Surrogate-model predictions

| crystal | space group | case | functional | remark | result |
|---|---|---|---|---|---|
| hexagonal La2O3 | P-3m1 | Zn on La's site next to interstitial Cr | ML-predicted hybrid DFT (HSE06) | shallow levels aren't counted | transition level above valence band (-1/-2) 4.7 eV |
| rutile (titanium(IV) oxide) | - | H–Be defect pair (H_i–Be_Ti) | estimated hybrid DFT (HSE06) | shallow levels aren't counted | transition level above valence band (+1/-1) 0.66 eV |
| o-hafnium(IV) oxide | Pca21 | vacancy–Sn defect pair (V_O–Sn_Hf) | ML-hybrid DFT (HSE06) | shallow levels aren't counted | transition level above valence band (0/-1) 4.76 eV |
| aluminium nitride | - | Ni–O defect pair (Ni_i–O_N) | ML-hybrid DFT (HSE06) | shallow levels aren't counted | transition level above valence band (+2/+1) 1.58 eV |
| gallium mononitride | - | N–Sn defect pair (N_i–Sn_Ga) | ML-estimated hybrid DFT (HSE06) | shallow levels aren't counted | transition level above valence band (+2/+1) 1.15 eV |
| rhombohedral perovskite lanthanum aluminium oxide | - | Cl–Sc defect pair (Cl_i–Sc_Al) | estimated hybrid DFT (HSE06) | shallow levels aren't counted | transition level above valence band (0/-1) 3.16 eV |
| zinc blende boron monoarsenide | - | Cu–As defect pair (Cu_i–As_i) | surrogate hybrid DFT (HSE06) | shallow levels aren't counted | transition level above valence band (+2/+1) 0.05 eV |
| elemental silicon | - | Fe–Cu defect pair (Fe_i–Cu_i) | ML-predicted hybrid DFT (HSE06) | shallow levels aren't counted | transition level above valence band (+2/+1) 0.29 eV |
| 2H-WSe2 | P63/mmc | Zn on W's site next to interstitial Cl | estimated hybrid DFT (HSE06) | shallow levels aren't counted | transition level above valence band (0/-1) 0.36 eV |
| α-aluminum(III) oxide | R-3c | Zn–Fe defect pair (Zn_Al–Fe_Al) | ML-hybrid DFT (HSE06) | shallow levels aren't counted | transition level above valence band (+1/0) 0.95 eV |
| indium monophosphide | - | F–Ga defect pair (F_i–Ga_P) | ML-hybrid DFT (HSE06) | shallow levels aren't counted | transition level above valence band (+1/0) 0.47 eV |
| h-BN | P63/mmc | Cl on N's site next to Cl on N's site | ML-estimated hybrid DFT (HSE06) | shallow levels aren't counted | transition level above valence band (+1/0) 3.71 eV |